Estimates, from a fitted model

# ML-estimated band gap E_g [eV]; ML-estimated volume per atom [Å³]; ML-estimated melting temperature [K]; ML-estimated highest optical mode frequency [cm⁻¹]; ML-estimated enthalpy of formation [eV/atom]
BeP2 = 1.70 16.0 1586 659 -0.44
TlPbBr3 = 2.84 33 609 127 -1.0
Ba4NbGaO8 = 3.82 16.1 1855 740 -3.0
Mg(AsO3)2 = 5.14 9.9 1423 781 -1.9
CdMg2AlN3 = 2.74 12.5 1724 741 -0.9
Eu3AsBrS4 = 1.90 26 1339 334 -1.8
MnHfF6 = 6.23 16.8 1366 650 -3.6
N1.9Nb0.1O3 = 2.59 13.9 322 1882 -0.23
Na0.99InCu0.01Se2 = 2.62 24 1148 201 -1.0
K2CdGeS4 = 3.26 25 1104 399 -1.0
OsTeSe = 0.72 19.5 1760 269 -0.31
MnSe0.7S0.3 = 2.92 23 1551 290 -0.9
EuSm2Se4 (Pnma) = 1.51 27 1829 195 -2.2
Cu3Sb0.57Sn0.43S4 = 0.91 19.5 998 361 -0.34
Ba2Te2P2O11 = 4.56 15.5 1312 1046 -2.4
Ce0.6In2.4Ag0.81SnS7 = 1.44 23 1235 367 -0.8